A fitted model's guesses for materials that may not exist

| formula | symmetry | functional | average volume per atom [Å³/atom] |
|---|---|---|---|
| NbCuSi2 | No. 129 | ML-r²SCAN | 13.9 |
| Ge5Mo3W2Se15S10 | No. 4 | ML-r²SCAN+rVV10 | 25.6 |
| Y2CuGa4 | Amm2 | ML-r²SCAN | 18.9 |
| Zr5Pb2B8 | P-3m1 | ML-r²SCAN | 13.7 |
| Ca17VSi3P16 | No. 15 | ML-r²SCAN | 23.2 |
| BaB2Se4 | No. 9 | ML-r²SCANh | 25.0 |
| Ra2SrTa2O8 | No. 166 | ML-r²SCAN | 17.3 |
| Zr3Pt7B2 | No. 166 | ML-r²SCAN | 15.4 |
| BePdS3 | Cmcm | ML-r²SCAN+rVV10 | 17.2 |
| Hf5Ta3N11 | Cm | ML-r²SCAN | 12.2 |
| Sc2Mo3N6 | No. 193 | ML-r²SCANh | 10.6 |
| MgIn2SnP4 | No. 121 | ML-r²SCAN+rVV10 | 25.1 |
| K3AcUV6Te4Se8 | P2/m | ML-r²SCAN+rVV10 | 26.2 |
| La3Sb5O12 | No. 230 | ML-r²SCAN | 17.2 |
| Rh2SbAsS2 | No. 14 | ML-r²SCAN | 17.7 |
| SrAu3In3 | No. 59 | ML-r²SCAN+rVV10 | 23.2 |